Machine-learning estimates, not calculations

[ML-estimated HSE06 hybrid DFT] wurtzite beryllium monoxide, Zn–La defect pair (Zn_Be–La_Be) (remark: shallow levels aren't counted): ε(-/3-) − Ev = 9.03 eV
[ML-HSE06 hybrid DFT] baddeleyite-type hafnium(IV) oxide, Na–W defect pair (Na_i–W_Hf) (remark: shallow levels aren't counted): ε(2-/3-) − Ev = 5.55 eV
[ML-HSE06 hybrid DFT] gallium monophosphide, Sr–Li defect pair (Sr_Ga–Li_Ga) (remark: shallow levels aren't counted): ε(-/2-) − Ev = 0.79 eV
[ML-estimated HSE06 hybrid DFT] baddeleyite (zirconium(IV) oxide), Ta–Cd defect pair (Ta_Zr–Cd_Zr) (remark: shallow levels aren't counted): ε(0/-) − Ev = 0.99 eV
[surrogate HSE06 hybrid DFT] bixbyite diindium trioxide (space group Ia-3, no. 206), vacancy–S defect pair (V_In–S_O) (remark: shallow levels aren't counted): ε(+/-) − Ev = 2.4 eV
[ML-predicted HSE06 hybrid DFT] hafnon (hafnium(IV) silicate), Mg–Ge defect pair (Mg_Hf–Ge_Hf) (remark: shallow levels aren't counted): ε(+/0) − Ev = 0.39 eV
[ML-predicted HSE06 hybrid DFT] α-aluminum(III) oxide (space group R-3c, no. 167), N–Ga defect pair (N_O–Ga_Al) (remark: shallow levels aren't counted): ε(3+/+) − Ev = 1.05 eV
[estimated HSE06 hybrid DFT] zinc-blende SiGe (space group F-43m), O on Ge's site next to interstitial Ge, an ordered alloy (remark: shallow levels aren't counted): ε(+/0) − Ev = 0.19 eV
[estimated HSE06 hybrid DFT] A-type lanthanum sesquioxide, Ni–K defect pair (Ni_i–K_La) (remark: shallow levels aren't counted): ε(+/0) − Ev = 1.32 eV
[ML-estimated HSE06 hybrid DFT] rutile germanium(IV) oxide, Cl–As defect pair (Cl_O–As_O) (remark: shallow levels aren't counted): ε(6+/4+) − Ev = 0.53 eV
[ML-predicted HSE06 hybrid DFT] 4H-carborundum, Ti–Al defect pair (Ti_Si–Al_C) (remark: shallow levels aren't counted): ε(0/-) − Ev = 1.6 eV
[estimated HSE06 hybrid DFT] C-type yttrium sesquioxide, Sn–N defect pair (Sn_Y–N_O) (remark: shallow levels aren't counted): ε(5+/4+) − Ev = 0.55 eV
[surrogate HSE06 hybrid DFT] 2H-tungsten(IV) selenide, H–C defect pair (H_i–C_i) (remark: shallow levels aren't counted): ε(0/-) − Ev = 1 eV
[ML-HSE06 hybrid DFT] cassiterite (tin(IV) oxide), Co–In defect pair (Co_i–In_Sn) (remark: shallow levels aren't counted): ε(2+/+) − Ev = 0.84 eV
[surrogate HSE06 hybrid DFT] zinc-blende GaAs (space group F-43m), Ca on Ga's site next to interstitial F (remark: shallow levels aren't counted): ε(0/2-) − Ev = 0.52 eV
[ML-predicted HSE06 hybrid DFT] zinc monoxide, Cu–Ca defect pair (Cu_Zn–Ca_Zn) (remark: shallow levels aren't counted): ε(+/0) − Ev = 0.2 eV
[estimated HSE06 hybrid DFT] aluminium nitride, O–Mn defect pair (O_N–Mn_Al) (remark: shallow levels aren't counted): ε(+/0) − Ev = 1.54 eV
[ML-predicted HSE06 hybrid DFT] cubic boron monoarsenide (space group F-43m, no. 216), Ti–Be defect pair (Ti_B–Be_B) (remark: shallow levels aren't counted): ε(0/-) − Ev = 1.52 eV
[ML-estimated HSE06 hybrid DFT] indium gallium zinc oxide (space group P2/m, no. 10), Mg–Ag defect pair (Mg_In–Ag_Zn), alloy with ordered site occupancy (remark: shallow levels aren't counted): ε(0/-) − Ev = 0.68 eV
[surrogate HSE06 hybrid DFT] alpha-quartz SiO2 (space group P3221), Mg on Si's site next to interstitial Cr (remark: shallow levels aren't counted): ε(2+/+) − Ev = 0.65 eV
[surrogate HSE06 hybrid DFT] elemental silicon, Li–As defect pair (Li_i–As_Si) (remark: shallow levels aren't counted): ε(2+/0) − Ev = 0.89 eV
[ML-HSE06 hybrid DFT] disilicon dinitride oxide (space group Cmc21, no. 36), Cr–C defect pair (Cr_i–C_N) (remark: shallow levels aren't counted): ε(2+/+) − Ev = 0.26 eV
[surrogate HSE06 hybrid DFT] zinc-blende ZnSe (space group F-43m), Ge on Zn's site next to Y on Zn's site (remark: shallow levels aren't counted): ε(3+/+) − Ev = 1.03 eV
[ML-predicted HSE06 hybrid DFT] cubic diamond (carbon), Mg–Ag defect pair (Mg_C–Ag_C) (remark: shallow levels aren't counted): ε(2-/3-) − Ev = 5.07 eV
[ML-estimated HSE06 hybrid DFT] romarchite (tin(II) oxide), Hf–Fe defect pair (Hf_Sn–Fe_Sn) (remark: shallow levels aren't counted): ε(+/0) − Ev = 0.36 eV
[ML-HSE06 hybrid DFT] gallium mononitride, Zr–C defect pair (Zr_Ga–C_N) (remark: shallow levels aren't counted): ε(+/0) − Ev = 0.34 eV
[ML-predicted HSE06 hybrid DFT] anatase (titanium(IV) oxide), N–Ge defect pair (N_O–Ge_Ti) (remark: shallow levels aren't counted): ε(7+/5+) − Ev = 1.3 eV
[surrogate HSE06 hybrid DFT] cadmium(II) telluride, Zr–Mg defect pair (Zr_Cd–Mg_Cd) (remark: shallow levels aren't counted): ε(2+/0) − Ev = 1.44 eV
[estimated HSE06 hybrid DFT] zircon-type ZrSiO4, Sr–B defect pair (Sr_Zr–B_Zr) (remark: shallow levels aren't counted): ε(-/2-) − Ev = 1.72 eV
[estimated HSE06 hybrid DFT] CaF2 (space group Fm-3m), Te on F's site next to interstitial C (remark: shallow levels aren't counted): ε(6+/5+) − Ev = 1.31 eV
[ML-predicted HSE06 hybrid DFT] zinc-blende ZnS (space group F-43m, no. 216), C–Ba defect pair (C_i–Ba_Zn) (remark: shallow levels aren't counted): ε(-/2-) − Ev = 2.7 eV
[surrogate HSE06 hybrid DFT] h-BN (space group P63/mmc), Si on N's site next to Zn on B's site (remark: shallow levels aren't counted): ε(-/2-) − Ev = 4.34 eV